According to ML-HSE06 + spin-orbit coupling, the Al0.3125In0.6875As/In0.5Al0.5As0.875Sb0.125 heterojunction, pseudomorphic on InAs(001) has a predicted first layer's gap of 0.76 eV.
At the ML-HSE06 + spin-orbit coupling level, the In0.4375Al0.0625Ga0.5As/In0.375Ga0.625As0.9375P0.0625 heterojunction, pseudomorphic on InP(001) shows a predicted first layer's gap of 0.75 eV.
According to ML-HSE06 + spin-orbit coupling, the GaSb0.5As0.5/In0.375Al0.5Ga0.125As heterojunction, pseudomorphic on InP(001) has a predicted first layer's gap of 0.73 eV.
According to ML-HSE06 + spin-orbit coupling, the Ga0.9375Al0.0625N/In0.25Al0.625Ga0.125N heterojunction, pseudomorphic on ZnO(0001) has a predicted first layer's gap of 3.15 eV.